{"compound": "Co₁₄Cu₇Sn₂Pd", "space_group": "P1", "method": "ML-r2SCAN meta-GGA", "spin polarisation of current [%]": 79}